* rhombohedral Au2AgPtSc4 (R-3m, #166): ML-r2SCAN unscreened plasma energy of free electrons 4.82 eV